Machine-learning estimates, not calculations

[estimated r2SCAN+rVV10] Ti4O5(101)/CuS(0001) stack: work of separation = 4.08 J m⁻²